{"compound": "monoclinic MgZnF₄ (20-1)", "space_group": "No. 12", "method": "ML-r2SCAN", "ionisation energy [eV]": 8.76}